{"compound": "trigonal YTiSbO6", "space_group": "P-31c", "method": "ML-HSE06", "predicted direct band gap with SOC [eV]": 4.86}